Compound  Functional  Remark  Energy of formation [eV atom⁻¹]
amorphous SrO-SiO2-B2O3 (molar ratio 54.9:30.9:14.3)  ML-r2SCAN+rVV10  a learned potential made the glass  -3.1
amorphous Al75Zr25  ML-r²SCAN  a learned potential made the glass  -0.2
amorphous Ta2O5-Nb2O5 (molar ratio 74:26)  ML-r2SCAN+rVV10  a learned potential made the glass  -3.0
amorphous Al2O3-La2O3-HfO2 (molar ratio 59.1:22.7:18.2)  ML-r2SCAN+rVV10  a learned potential made the glass  -3.4
amorphous W0.93Zn0.07O1.74N0.75  ML-r2SCAN+rVV10  a learned potential made the glass  -1.8
amorphous Ta5Se54Te41  ML-r2SCAN+rVV10  a learned potential made the glass  0.0
amorphous B2O3-SrO (molar ratio 36.1:63.9)  ML-r2SCAN+rVV10  a learned potential made the glass  -3.0
amorphous Zn52As39Ta9 oxide  ML-r2SCAN+rVV10  a learned potential made the glass  -1.8
amorphous HfO2-SiO2-TeO2 (molar ratio 60:24:16)  ML-r2SCAN+rVV10  a learned potential made the glass  -3.1
amorphous ZnO-Al2O3-HfO2 (molar ratio 59:20.5:20.5)  ML-r2SCAN+rVV10  a learned potential made the glass  -2.6
amorphous TiO2-SiO2-BaO (molar ratio 78:18:4)  ML-r2SCAN+rVV10  a learned potential made the glass  -3.2
amorphous Bi2O3-ZnO (molar ratio 66.7:33.3)  ML-r2SCAN+rVV10  a learned potential made the glass  -1.3
amorphous Si0.53Ca0.47O0.22N0.87  ML-r2SCAN+rVV10  a learned potential made the glass  -1.7
amorphous Hf0.42Zr0.41Si0.17ON0.67  ML-r2SCAN+rVV10  a learned potential made the glass  -2.7
amorphous Sb16Ge8S16Se60  ML-r2SCAN+rVV10  a learned potential made the glass  -0.1
amorphous Zr68N32 (mass density 2.450 g cm⁻³)  ML-r2SCAN+rVV10  a learned potential made the glass  -1.1
amorphous Co35Fe41B24  ML-r²SCAN  a learned potential made the glass  0.0
amorphous In2O3-SiO2-Ga2O3 (molar ratio 56.6:36.1:7.4)  ML-r2SCAN+rVV10  a learned potential made the glass  -2.1
amorphous C57Mo43 (mass density 2.632 g cm⁻³)  ML-r2SCAN+rVV10  a learned potential made the glass  0.4
amorphous Si73Zn27 oxynitride with 72% N  ML-r2SCAN+rVV10  a learned potential made the glass  -1.4
amorphous Co94Te6  ML-r²SCAN  a learned potential made the glass  0.1
amorphous Bi56Y41B3 oxide  ML-r2SCAN+rVV10  a learned potential made the glass  -2.4
amorphous Sn57Ge43 oxide  ML-r2SCAN+rVV10  a learned potential made the glass  -1.7
amorphous HfO2-ZrO2-SiO2 (molar ratio 56:37:7)  ML-r2SCAN+rVV10  a learned potential made the glass  -3.7